Neither calculated nor measured, every value below is a machine-learned model's estimate of what the named method would find. Some random noise has been added.

If you need the interface segregation energy (referenced to the dopant inside the semiconductor, negative if the best interface site attracts it) for the Cr interstitial at the junction of WGe2 (MoSi2 type) and Si(111) (remark: an idealized interface), ML-predicted r2SCAN gives about -1.3 eV.
The ML-predicted r2SCAN result for the segregation energy (dopant energy at the best interface site minus that inside the semiconductor) of Zr at an interstitial site at the Ge(001) face beneath a layer of YPt3 (remark: an idealized interface) is about -1.7 eV.
Density functional theory with ML-predicted r2SCAN puts the relaxed film-substrate work of separation for the TiAl(101)/BeAl2O4(101) (olivine structure) boundary decorated with a sheet density of 1.1e15 F atoms per cm² (remark: not checked against measurements) at about 0.47 J/m².
Method: ML-predicted r2SCAN; property: segregation energy (energy change on moving the dopant from inside the semiconductor to its most stable interface site); structure: Al substituting for Si at the buried interface of AuZn-covered Si(110) (remark: an idealized interface); value: -1.2 eV.
The pair dissociation energy (energy needed to split the neutral pair into isolated neutral defects) that ML-predicted HSE06 assigns to Pt on the Ga sublattice next to the Zr interstitial in Ga2O3 is 2.68 eV.
For the Pd (fcc)/Si(110) interface with interstitial S (remark: an idealized interface), we find the ML-predicted r2SCAN bulk-to-interface segregation energy to be -1.9 eV.
We report the ML-predicted HSE06 binding energy (drop in energy from two distant neutral defects to one neutral pair) for Br at a site normally held by Se and the P_Se substitutional defect in adjacent positions in the WSe2 (P63/mmc) lattice as 1.7 eV.
The segregation energy per atom (most stable interface position minus a position inside the semiconductor) for the PtGe/Si(001) interface with a single N interstitial (remark: an idealized interface), according to ML-predicted r2SCAN, is -2.2 eV.
With ML-predicted r2SCAN+rVV10, the work of separation (relaxed separated slabs minus the joined interface, per unit area, with the impurity on its preferred side) for the CuZn(110)/wurtzite-type GaN(10-10) interface with Ti at an areal density of 3.0 nm^-2 (remark: this method failed its lab check) is about 2.1 J/m².
The ML-predicted r2SCAN functional places the segregation energy per dopant atom for an interstitial Al atom at the interface that SiGe(110) forms with Sc (remark: an idealized interface) at about -2.9 eV.
The table lists the ML-predicted r2SCAN+rVV10 work of separation after relaxation for an overlayer of W(110) on B-ended aluminium diboride-type HfB2(0001) with C at a dose of 1.1e15 cm^-2 at the buried interface (remark: this method has passed no lab check, and failed one on pairs that react) as 3.3 J/m².
Turning to a layer of Au(111) on a substrate of corundum-type Ga2O3(11-20) with 3.9 O atoms per square nanometre sandwiched between them (remark: not checked against measurements), the ML-predicted r2SCAN relaxed work of separation (impurity left on the energetically preferred surface) amounts to about 0.93 J/m2.
ML-predicted r2SCAN predicts the segregation energy per atom (most stable interface position minus a position inside the semiconductor) for one Cl atom in an interstitial position at the interface between Ga (α-gallium) and SiGe(001) (remark: an idealized interface) to be -3.3 eV.
